ML-r2SCAN with HSE06's shift predicts that a-Al16.5Ca15.2Si9.5O58.8 (remark: a learned potential made the glass; this method failed a lab check) has a predicted optical band gap (Tauc) of 5.9 eV.
ML-r2SCAN with HSE06's shift predicts that amorphous Si72Ca24Zn4 oxide (remark: a learned potential made the glass; this method failed a lab check) has a predicted optical band gap (Tauc) of 6.3 eV.
ML-r2SCAN with HSE06's shift gives amorphous arsenic-tellurium-selenium (46 at.% As, 44 at.% Te and 10 at.% Se) (remark: a learned potential made the glass; this method failed a lab check) a predicted optical band gap (Tauc) of 0.8 eV.
ML-r2SCAN with HSE06's shift predicts that amorphous indium-selenium (15 at.% In and 85 at.% Se) (remark: a learned potential made the glass; this method failed a lab check) has a predicted optical band gap (Tauc) of 1.3 eV.